Estimates, from a fitted model

Columns: ML-estimated fundamental gap [electron volts]; ML-estimated energy of formation [eV/atom]; ML-estimated fusion temperature [kelvin]; ML-estimated volume modulus [GPa]
BPb6BrO10 2.61 -1.29 1072 53
CsAsS2 2.63 -0.77 727 12.9
B4.072N0.15C (space group R-3m) 1.89 -0.17 2448 212
Tl3In3CuGeSe10 1.35 -0.47 910 27.1
sodium palladium bromide (Na2PdBr4) 1.77 -1.27 679 15.5
Rb0.99Cs0.01GeTaS5 1.86 -0.98 1151 27.0
Tm4Zr0.94Nb0.06Se4O4 1.03 -2.98 1997 91
neodymium lanthanum iron oxide (Nd0.0098La0.9702FeO3) 2.13 -2.86 2052 168
Dy9Te3Br9Cl2O25 3.33 -2.30 1212 56
Ba2TiO2S2 2.83 -2.79 1593 51
ZrW1.99S0.01O8 4.03 -2.61 1754 83
SrZrO0.56S2.44 (space group Pnma) 2.36 -2.38 1782 84
RbLaTeS 3.00 -1.91 1552 33.1
Y2RuSe5 0.54 -1.42 1575 73
ZrAgSbS4 1.52 -0.88 1140 46.0
Rb2LuCu3Te4 1.35 -0.84 1267 29.8